Estimated by a model fitted to DFT

estimated r2SCAN+rVV10 gives cubic AcH2(111) grown on orthorhombic GeSe(001) (remark: this method failed a lab check: work of separation) an interfacial work of separation of 1.06 J m⁻².